Estimates for ideal, clean interfaces

Q: What does estimated r2SCAN+rVV10 give for R-3m Bi3Se4(0001) on Fm-3m KCl(100) (remark: this method failed a lab check: work of separation)?
A: The work of separation is 0.17 J/m².

Task: estimate the estimated r2SCAN+rVV10 result for a film of Nb5Te4(110) (I4/m) on NbPd3(101) (I4/mmm).
Answer: work of separation 2.36 J/m²

Q: What does estimated r2SCAN+rVV10 give for P4/mmm MnPd(101) on I-42d AgAlSe2(101) (remark: this method failed a lab check: work of separation)?
A: The work of separation is 1.56 J/m².

Q: What does estimated r2SCAN+rVV10 give for R-3m Ti5Al2C3(0001) on I-42d MgSiAs2(110) (remark: this method failed a lab check: work of separation)?
A: The work of separation is 2.96 J/m².